{"formula": "monoclinic Ag6Ge2SiS9", "sg": "Cc, No. 9", "xc": "ML-r2SCAN+rVV10 shifted to the HSE06 gap", "n(0)": 2.55}